Neural-network predictions for real and hypothetical materials (not first-principles results):

ML-r2SCAN+rVV10 with HSE06 band edges gives P63/mmc Al5C3N(0001) on C2/c LaNbO4(110) a valence band offset (Al5C3N relative to LaNbO4) of 2.41 eV.
ML-r²SCAN gives YSn6Ru3IrTe6 (space group R-3) (temperature: 300) a direction-averaged phonon thermal conductivity of the isotopically pure crystal at 300 K from the Boltzmann transport equation with r2SCAN of 0.92 W/(m K).
ML-RPBE predicts that the (10-10) Au3Be2Rh3 surface (space group P-62m) has a hydrogen adsorption energy calculated with the RPBE functional of -0.31 eV.
ML-RPBE gives the (2-12) Bi2Ca4GePd9Tb surface (space group P1) a hydrogen adsorption energy calculated with the RPBE functional of -0.27 eV.
ML-r²SCAN gives Sr10Mo2W3O25 (space group Pnma) a clamped-ion dielectric permittivity ε(∞) of 4.12.
ML-r2SCAN+rVV10 predicts that C6H7IAs2S (space group P-1) has an effective mass of a hole (m*_h) of 3.8 m_e.
ML-r²SCAN gives amorphous Al0.68Bi0.16Ge0.11Si0.05O0.926N0.436 (remark: a learned potential made the glass) an ε_s of 11.8.
ML-HSE06 predicts that La6S4Sb (space group Cmcm) has an estimated VBM–CBM gap of 0.00 eV.
ML-r2SCAN+rVV10 predicts that the (10-11) In surface (space group P63/mmc) has an electron work function of 4.03 eV.
ML-r2SCAN+rVV10 with HSE06 band edges predicts that the TiO2(112) [I41/amd]/SrMnO3(100) [Pm-3m] interface has a valence band offset (TiO2 relative to SrMnO3) of -0.64 eV.
ML-r2SCAN+rVV10 gives Mn at infinite dilution in Sb (space group R-3m) an enthalpy of dissolution of the solute from its elemental form of 0.63 eV.
an ML model of a dielectric-dependent hybrid + SOC predicts that NaNbO3/LaScO3, coherently strained to (001)-oriented Ba0.5Ca0.5HfO3 (remark: this method failed a lab check) has a valence band offset (NaNbO3 relative to LaScO3) of 0.34 eV.
ML-r²SCAN predicts that SrAl2ThO6 (space group I4/mmm) has a high-frequency dielectric constant ε_∞ (r2SCAN) of 4.09.
ML-r²SCAN predicts that CaCdO2 (space group F-43m) has an electron effective mass m* of 0.30 m_e.
ML-r²SCAN gives HoScB2S6 (space group Pbcn) (at 300 K) an isotope-pure lattice thermal conductivity (LTC) of 2.10 W/(m K).
ML-r2SCAN+D3 gives amorphous As24Ge8Te68 (remark: a learned potential made the glass) a formation energy E_f of 0.11 eV/atom.
ML-r²SCAN gives an amorphous SiO2/HfO2 gate stack with 75% Al–25% Gd oxide dipole layer (remark: a learned potential made the glass; this method failed a lab check; the HfO2 is largely crystalline) a threshold voltage shift of -0.046 V.
ML-r2SCAN+rVV10 predicts that C9H9TaNaO7PS (space group P-1) has an electron effective mass m* of 8.1 m_e.
ML-r²SCAN predicts that a neutral N vacancy in CeN2Ti2 (space group Immm) (N-rich conditions) has a defect formation enthalpy ΔH_f of 4.51 eV.
an ML model of a learned potential predicts that amorphous Si0.56Mg0.44O1.38N0.12 has a specific mass of 2.63 g cm⁻³.
ML-r2SCAN+U predicts that CdO10U3 (space group P21/m) has an effective mass of a hole (m*_h) of 3.4 m_e.
ML-r2SCAN+U+rVV10 gives AlCaCl6 (space group C2/c) an effective mass of a hole (m*_h) of 8.2 m_e.
ML-r²SCAN predicts that the (110) Al3MoRu4 surface (space group Im-3m) has an electron work function of 4.79 eV.
ML-r2SCAN+D3 gives amorphous Ga42Sb17Se24Te17 (remark: a learned potential made the glass) a formation energy E_f of -0.32 eV/atom.
ML-r²SCAN gives As4BeGa2Sn (space group Pmn21) a shear modulus of 46.3 GPa.
ML-r²SCAN gives Nb3In on an InGaP2(110) substrate an interface energy E_int of 0.14 J m-2.
ML-r²SCAN predicts that Ca3Y on amorphous HfO2 with 4.5 O/nm² between them (remark: a learned potential made the glass) has an unrelaxed work of separation of 3.38 J m-2.
ML-r2SCAN+rVV10 with HSE06 band edges gives the Ta3N5(011)–Pt(001) interface a φ_Bn of 0.59 eV.
ML-r²SCAN predicts that La3NbN (space group C2/m) has an ω_p of 2.14 eV.
ML-r²SCAN gives Al4Nb2Sc (space group I4/mmm) an ω_p of 3.65 eV.
ML-r²SCAN predicts that a-SiO2 with a RhMo metal gate (remark: a learned potential made the glass) has an unrelaxed work of separation of 1.10 J m-2.
ML-HSE06 predicts that I replacing Se in BeHgSe2 (space group Pna21) (remark: further charges may be stable) has a (0/+) level relative to the valence band maximum of 1.92 eV.